{"formula": "amorphous Ge18Te61Se21", "xc": "ML-r2SCAN meta-GGA", "remark": "a learned potential made the glass", "static dielectric constant": 21.9}
{"formula": "glassy Si0.492N0.508:H (39 at.% H, 2.243 g/cm3)", "xc": "ML-r2SCAN meta-GGA", "remark": "a learned potential made the glass", "static dielectric constant": 6.09}
{"formula": "glassy Y–S (61 at.% Y and 39 at.% S)", "xc": "ML-r2SCAN meta-GGA", "remark": "a learned potential made the glass", "static dielectric constant": 17.0}
{"formula": "glassy Pb–In–Te (29 at.% Pb, 11 at.% In and 60 at.% Te)", "xc": "ML-r2SCAN meta-GGA", "remark": "a learned potential made the glass", "static dielectric constant": 33.6}
{"formula": "amorphous Y49Hf43In8 oxide", "xc": "ML-r2SCAN meta-GGA", "remark": "a learned potential made the glass", "static dielectric constant": 19.0}
{"formula": "glassy Al–Te–Se (10 at.% Al, 44 at.% Te and 46 at.% Se)", "xc": "ML-r2SCAN meta-GGA", "remark": "a learned potential made the glass", "static dielectric constant": 22.6}
{"formula": "melt-quenched amorphous Ga–C (76 at.% Ga and 24 at.% C, 2.525 g/cm3)", "xc": "ML-r2SCAN meta-GGA", "remark": "a learned potential made the glass", "static dielectric constant": 19.5}
{"formula": "glassy Zr-Hf-Ba-La-O-N (cation ratio Zr:Hf:Ba:La = 31:24:24:21, N/(N+O) = 0.65)", "xc": "ML-r2SCAN meta-GGA", "remark": "a learned potential made the glass", "static dielectric constant": 22.3}
{"formula": "glassy Hf–Fe–H (71 at.% Hf, 8 at.% Fe and 21 at.% H, 1.978 g/cm3)", "xc": "ML-r2SCAN meta-GGA", "remark": "a learned potential made the glass", "static dielectric constant": 16.4}
{"formula": "amorphous Ni87Al13 oxynitride with 54% N", "xc": "ML-r2SCAN meta-GGA", "remark": "a learned potential made the glass", "static dielectric constant": 14.7}
{"formula": "glassy TiSiBOx (Ti:Si:B = 68:28:4)", "xc": "ML-r2SCAN meta-GGA", "remark": "a learned potential made the glass", "static dielectric constant": 15.2}
{"formula": "glassy In–Te–Se (43 at.% In, 32 at.% Te and 25 at.% Se)", "xc": "ML-r2SCAN meta-GGA", "remark": "a learned potential made the glass", "static dielectric constant": 19.9}
{"formula": "amorphous Si80Al20 oxynitride with 47% N", "xc": "ML-r2SCAN meta-GGA", "remark": "a learned potential made the glass", "static dielectric constant": 6.89}
{"formula": "amorphous Al38Ti32Nb30 oxide", "xc": "ML-r2SCAN meta-GGA", "remark": "a learned potential made the glass", "static dielectric constant": 18.5}
{"formula": "glassy AlTaZrOx (Al:Ta:Zr = 41:36:23)", "xc": "ML-r2SCAN meta-GGA", "remark": "a learned potential made the glass", "static dielectric constant": 15.2}
{"formula": "glassy HfAlTiOx (Hf:Al:Ti = 53:35:12)", "xc": "ML-r2SCAN meta-GGA", "remark": "a learned potential made the glass", "static dielectric constant": 16.4}